Within ML-r²SCAN, non-crystalline AlSiOxNy (Al:Si = 55:45, O:N = 73:27) (remark: a learned potential made the glass) is found to have a DC dielectric constant of 7.6.
amorphous Ta38Zr26Nb19Cu17 oxide was studied in ML-r²SCAN (remark: a learned potential made the glass), where its DC dielectric constant equals 20.5.
Within ML-r²SCAN, non-crystalline HfGeOxNy (Hf:Ge = 88:12, O:N = 85:15) (remark: a learned potential made the glass) is found to have a DC dielectric constant of 19.4.
Within ML-r²SCAN, non-crystalline SiTaOxNy (Si:Ta = 68:32, O:N = 50:50) (remark: a learned potential made the glass) is found to have a DC dielectric constant of 10.5.
non-crystalline Ta0.68P0.32O2.5 was studied in ML-r²SCAN (remark: a learned potential made the glass), where its DC dielectric constant equals 13.3.
Within ML-r²SCAN, non-crystalline Ba13Nb16S54Te17 (remark: a learned potential made the glass) is found to have a DC dielectric constant of 18.0.
amorphous P61Zn39 oxide was studied in ML-r²SCAN (remark: a learned potential made the glass), where its DC dielectric constant equals 6.49.
non-crystalline Sb40Si12Te48 was studied in ML-r²SCAN (remark: a learned potential made the glass), where its DC dielectric constant equals 29.1.
Within ML-r²SCAN, non-crystalline Ga0.48In0.32Zr0.2O1.6 (remark: a learned potential made the glass) is found to have a DC dielectric constant of 15.2.
non-crystalline Sb17Se26Te57 was studied in ML-r²SCAN (remark: a learned potential made the glass), where its DC dielectric constant equals 36.3.
amorphous Al77B23 oxynitride with 43% N was studied in ML-r²SCAN (remark: a learned potential made the glass), where its DC dielectric constant equals 8.4.
non-crystalline Hf0.75Te0.13Ti0.12O2 was studied in ML-r²SCAN (remark: a learned potential made the glass), where its DC dielectric constant equals 19.4.
non-crystalline ZnOxNy (O:N = 52:48) was studied in ML-r²SCAN (remark: a learned potential made the glass), where its DC dielectric constant equals 14.1.
amorphous Ti34Bi34N32 oxynitride with 22% N was studied in ML-r²SCAN (remark: a learned potential made the glass), where its DC dielectric constant equals 27.2.
non-crystalline Nb0.52Zr0.48O2.26 was studied in ML-r²SCAN (remark: a learned potential made the glass), where its DC dielectric constant equals 23.5.
amorphous Si39Ta16H29C16 at 2.765 g/cm³ was studied in ML-r²SCAN (remark: a learned potential made the glass), where its DC dielectric constant equals 16.5.
non-crystalline Hf0.55Ta0.45O2.225 was studied in ML-r²SCAN (remark: a learned potential made the glass), where its DC dielectric constant equals 18.7.
non-crystalline Ga39Se27Te34 was studied in ML-r²SCAN (remark: a learned potential made the glass), where its DC dielectric constant equals 14.2.
non-crystalline Ga8Sb16Se76 was studied in ML-r²SCAN (remark: a learned potential made the glass), where its DC dielectric constant equals 16.7.
non-crystalline As15Ga16Se69 was studied in ML-r²SCAN (remark: a learned potential made the glass), where its DC dielectric constant equals 11.7.
non-crystalline Nb0.65Ti0.17W0.1Si0.08O2.425 was studied in ML-r²SCAN (remark: a learned potential made the glass), where its DC dielectric constant equals 19.7.
amorphous Hf78W11Mo11 oxide was studied in ML-r²SCAN (remark: a learned potential made the glass), where its DC dielectric constant equals 17.1.
Within ML-r²SCAN, non-crystalline In0.47Al0.34Sn0.11Zn0.08O1.515 (remark: a learned potential made the glass) is found to have a DC dielectric constant of 13.3.
Within ML-r²SCAN, amorphous Si45Hf29Au26 oxide (remark: a learned potential made the glass) is found to have a DC dielectric constant of 9.1.